A carbon substitutional on oxygen (C_{O}) in Gd3O4Br (Cmcm) was studied in ML-r2SCAN with HSE06 band edges (remark: further charges may be stable), where its (-/0) CTL above the VBM equals 3.24 eV.